Values estimated by a neural network.

[ML-DFT-r2SCAN] RaPb8S3O20 (C2), (001) surface, from the bulk band edges: IP = 5.71 eV
[ML-DFT-r2SCAN] hexagonal InBO3(10-11) surface (P63/mmc, hexagonal), from the bulk band edges: IP = 6.66 eV
[ML-r2SCAN+rVV10] monoclinic C2H2BrN3Zn(10-1) surface (P21/c, monoclinic), from the bulk band edges: IP = 7.32 eV
[ML-r2SCAN+rVV10] triclinic Pd(VF6)2(01-2) surface (P-1, triclinic), from the bulk band edges: IP = 9.02 eV
[ML-DFT-HSE06] orthorhombic MgZn2Se2S(110) surface (Cmc21, orthorhombic), from the bulk band edges: IP = 6.68 eV
[ML-DFT-HSE06] tetragonal Ni3SrGe4O12(100) surface (I4mm, tetragonal), from the bulk band edges: IP = 7.56 eV
[ML-DFT-r2SCAN] orthorhombic HoMoB4 (holmium molybdenum boride) (Pbam, orthorhombic), (010) facet, from the bulk band edges (remark: 4f levels left out): IP = 4.58 eV
[ML-DFT-HSE06] trigonal RaLaNiRuO6(0001) surface (P-3m1, trigonal), from the bulk band edges: IP = 5.00 eV